| compound | space group | system | method | remark | result |
|---|---|---|---|---|---|
| amorphous Hf95Si5 oxynitride with 16% N | - | - | ML-DFT-r2SCAN | a learned potential made the glass | static k value 20.3 |
| triclinic C22H34Ga2N2 | P-1 | - | ML-r2SCAN+rVV10 | - | electron band mass 6.3 m0 |
| Re-doped Al at 700 K | - | - | ML-DFT-r2SCAN | - | GB segregation free energy -0.29 eV |
| amorphous Zn43Sb39W18 oxide | - | - | ML-DFT-r2SCAN | a learned potential made the glass | static k value 14.5 |
| N-doped W at 750 K | - | - | ML-DFT-r2SCAN | - | GB segregation free energy -2.80 eV |
| monoclinic Cd3Fr4Sb3As | P2_1 | (100) surface plane | ML-r2SCAN+rVV10 | - | IP 2.27 eV |
| tetragonal BaMoO4 | I4_1/amd | - | ML-DFT-PBEsol | - | formation energy per atom -2.53 eV atom⁻¹ |
| tetragonal Nb2InO6 | P4_2/mnm | (211) surface plane | ML-DFT-r2SCAN | - | surface energy per unit area 0.60 J m-2 |